crystal & symmetry & theory & remark & result \\
\hline
hexagonal Co2B2C3 & P63/mmc, no. 194 & ML-DFT-HSE06 & - & predicted band gap E_g 0.00 eV \\
CrTi2V2O8 & P1 & ML-r2SCAN+U & without LO-TO splitting & highest Γ-point phonon frequency 709 cm^-1 \\
orthorhombic Hf3Mg4Zn2 & Amm2, no. 38 & ML-r2SCAN, quasi-harmonic to first order & - & r2SCAN-calculated average linear thermal expansivity at room temperature 13.2 ×10⁻⁶ K⁻¹ \\
S-doped Ni at 750 K & - & ML-DFT-r2SCAN & - & GB segregation free energy -1.21 eV \\
Ga0.25Al0.75N/Zn0.8125Mg0.1875O interface grown on GaN(0001) & - & ML-HSE06 + SOC & this method failed a lab check & ΔE_c (Mg0.1875Zn0.8125O relative to Al0.75Ga0.25N) -1.06 eV \\
Al(001) deposited on rock salt-type SrO(001) & - & ML-r2SCAN+rVV10 with HSE06 band edges & - & n-type Schottky barrier height 1.36 eV \\
orthorhombic Ba3MnMo3F18 & P212121, no. 19 & ML-r2SCAN+U & - & predicted band gap E_g 3.41 eV \\
Ca(111) deposited on anti-anatase-type Mo2N(001) & - & ML-r2SCAN+rVV10 & this method failed a lab check & ideal work of separation (W_sep) 2.09 J m-2 \\